Surrogate-model predictions

Formula & Theory & Remark & Result \\
\hline
film of Tl(0001) on TaN(10−10) (tungsten carbide type) & ML-estimated r2SCAN+rVV10 & this method has passed no lab check, and failed one on pairs that react & reversible work per unit area to separate the interface into two free surfaces 1 J/m^2 \\
P63/mmc TaS2(0001) on Pmmn Ag3Sn(001) & ML-estimated r2SCAN+rVV10 & - & work per unit area to separate the interface into two free surfaces 0.9 J/m^2 \\